Formula, Symmetry, Functional, Remark, Predicted least direct gap [eV]
ordered Sn0.25Si0.75C, P-4m2, ML-HSE06, -, 2.13
Zn2AlO2N, Cmc21, ML-GW (G₀W₀@r²SCAN), -, 3.84
SrZn2V2O8, R-3, ML-r²SCAN, -, 3.55
InGa3(BO3)4, R32, ML-r²SCAN+rVV10, -, 4.04
CoAg5BPF14, P1, ML-r²SCAN, -, 1.05
NdAgMgCl6, P42nm, ML-HSE06, 4f levels left out, 5.03
PbGe(AsO4)2, C2/m, ML-r²SCAN, -, 3.79
RbCrNb2O7, P21/c, ML-r²SCAN+U, -, 2.72